Surrogate-model predictions

| formula | functional | remark | work of separation [J/m²] |
|---|---|---|---|
| PdTe (101̄0) [P6₃/mmc] on a Na₂Se (110) [Fm3̄m] substrate | surrogate r2SCAN+rVV10 | this method failed a lab check: work of separation | 0.39 |